Estimated by a model fitted to DFT

Crystal; Theory; Remark; Work of separation [J/m²]
orthorhombic Cr3C2(001) on a perovskite YCrO3(100) substrate; estimated r²SCAN+rVV10; this method failed a lab check: work of separation; 2.48
Fm-3m TbTe(100) on P3m1 CuScS2(11-20); estimated r²SCAN+rVV10; this method failed a lab check: work of separation; 1.1
I4/m Nb5Se4(110) on P63/mcm Mn5Ge3(10-10); estimated r²SCAN+rVV10; -; 1.49
hexagonal SrPd5(11-21) on a cubic Ir(111) substrate; estimated r²SCAN+rVV10; -; 3.55
orthorhombic SrNbO3(010) on an orthorhombic SrSnO3(010) substrate; estimated r²SCAN+rVV10; this method failed a lab check: work of separation; 3.28
WO3(001) (monoclinic tungsten trioxide type)/V(110) interface; estimated r²SCAN+rVV10; this method failed a lab check: a work of adhesion's change between two substrates; 3.12
cubic RbBr(100) on a cubic NaCl(100) substrate; estimated r²SCAN+rVV10; -; 0.2
fcc Au(100) on a cubic SiGe(110) substrate; estimated r²SCAN+rVV10; this method failed a lab check: work of separation; 2.33
rhombohedral RbDyO2(10-11) on a trigonal SnSe2(0001) substrate; estimated r²SCAN+rVV10; -; 0.4
hexagonal V2AlC(10-10) on a cubic TaC(100) substrate; estimated r²SCAN+rVV10; -; 1.62
I4/mmm Sr2ZnN2(001) on Fm-3m CaF2(111); estimated r²SCAN+rVV10; -; 0.46
tetragonal SnO2(100) on a cubic AlP(110) substrate; estimated r²SCAN+rVV10; -; 2.22
monoclinic NbAs2(10-1) on a tetragonal BAsO4(100) substrate; estimated r²SCAN+rVV10; this method failed a lab check: work of separation; 0.39
Fm-3m TaC(100) on C2/c LuNbO4(110); estimated r²SCAN+rVV10; this method failed a lab check: work of separation; 1.13
CsCl-type LiTl(111) on a cubic InP(100) substrate; estimated r²SCAN+rVV10; this method failed a lab check: work of separation; 1.46
cubic BaMoO3(111) on a trigonal HfTe2(0001) substrate; estimated r²SCAN+rVV10; -; 1.01
SiC(110) (F-43m) on a monazite NdPO4(010) substrate; estimated r²SCAN+rVV10; -; 1.14
orthorhombic Ag3Sn(021) on a tetragonal Nb3B2(110) substrate; estimated r²SCAN+rVV10; -; 3.08
rhombohedral SrCN2(01-12) on a tetragonal ZnSnP2(110) substrate; estimated r²SCAN+rVV10; -; 0.93
Ia-3 Ho2O3(100) on Fm-3m Rb2SnCl6(100); estimated r²SCAN+rVV10; -; 0.55
cubic CuI(110) on a TiO2(110) (P4_2/mnm) substrate; estimated r²SCAN+rVV10; -; 0.26
Fm-3m YSe(100) on P6/mmm YCo5(10-10); estimated r²SCAN+rVV10; -; 2.72
TaN(10−10) (tungsten carbide structure)/CuAu(101) interface; estimated r²SCAN+rVV10; this method has passed no lab check, and failed one on pairs that react; 1.37
I4/mmm Sr4As2O(001) on P4/nmm WO3(001); estimated r²SCAN+rVV10; -; 0.74